Learned estimates of DFT results for known or invented materials.

We ran ML-HSE06 + SOC on Si/Sn₀.₀₃₁₂₅Ge₀.₉₆₈₇₅, coherently strained to (001)-oriented Si (remark: this method failed a lab check) and found that its valence band offset of Si with respect to Ge₀.₉₆₈₇₅Sn₀.₀₃₁₂₅ is -1.14 eV.

We ran ML-r2SCAN+rVV10 with HSE06 band edges on monolayer SnO on HfN(100) (remark: this method failed a lab check) and found that its n-SBH is 1.26 eV.